Surrogate-model predictions

Q: What does ML-r²SCAN+rVV10 give for Ru (0001)/AgAlTe2 (101) (remark: this method failed a lab check: work of separation)?
A: The interface separation energy is 1.94 J m⁻².

Task: estimate the ML-r²SCAN+rVV10 result for Zr2InN (0001)/ZrNi3 (0001).
Answer: interface separation energy 4.3 J m⁻²

Task: estimate the ML-r²SCAN+rVV10 result for Xe (110)/monoclinic ZrO2 (11-1).
Answer: interface separation energy 0.18 J m⁻²

Task: estimate the ML-r²SCAN+rVV10 result for PtCoO2 (0001)/CoGe (100).
Answer: interface separation energy 4.8 J m⁻²

Q: What does ML-r²SCAN+rVV10 give for Pt (100)/BaAg5 (0001)?
A: The interface separation energy is 3.24 J m⁻².

Q: What does ML-r²SCAN+rVV10 give for NiSb (10-10)/Zr (0001)?
A: The interface separation energy is 2.96 J m⁻².

Task: estimate the ML-r²SCAN+rVV10 result for R-3m Y2C(10-14) on Pnma SrCO3(101) (remark: this method failed a lab check: work of separation).
Answer: interface separation energy 0.87 J m⁻²

Q: What does ML-r²SCAN+rVV10 give for P4/mbm Hf3Si2(110) on Im-3m Mo(110)?
A: The interface separation energy is 5.04 J m⁻².